Surrogate-model predictions

formula & space group & theory & remark & result \\
\hline
HfO$_2$(001) (P4$_2$/nmc) deposited on BeTe(100) (F$\bar{4}$3m) & - & ML-r2SCAN+rVV10 with HSE06 band edges & - & conduction offset (film less substrate) -0.60 eV \\
Bi$_2$CuAs & P4/mmm, no. 123 & ML-DFT-r2SCAN & - & width of hyperbolic range 0.000 eV \\
Sr2Ge6Au & P42/mnm & ML-DFT-r2SCAN & - & unscreened plasma energy of free electrons 3.57 eV \\
Fe$_3$Ta$_3$N & Fd$\bar{3}$m, no. 227 & ML-DFT-r2SCAN & - & elastic constant (C11) 425 GPa \\
Ba3In2Fe & P-3m1 & ML-DFT-r2SCAN & - & resistivity times mean free path 35.0 ×10⁻¹⁶ Ω m² \\
ZnIn4Ga & I422 & ML-DFT-r2SCAN & - & highest plasma frequency 8.88 eV \\
Ba2CrF6 & P21/c & ML-r2SCAN+U & - & density 4.80 g/cm³ \\
amorphous Sc66Al34 oxide & - & ML-r2SCAN+rVV10 & a learned potential made the glass & mean coordination of the cations 5.44 \\
HfZr4AgPd11Pt2 & C2/m & ML-DFT-r2SCAN & - & elastic constant (C11) 266 GPa \\
Bi$_5$Ag$_6$Na$_{24}$As$_5$ & P$\bar{1}$, no. 2 & ML-r2SCAN+rVV10 & - & net magnetic moment 0.000 μB/atom \\
ZnCaCs$_2$Sb$_2$ & P$\bar{4}$m2, no. 115 & ML-r2SCAN+SOC & - & conduction spin splitting 0.1 meV \\
Ag$_2$InCd$_4$AlS$_8$ & Pmn2$_1$, no. 31 & ML-DFT-HSE06 & - & refractive index 2.28 \\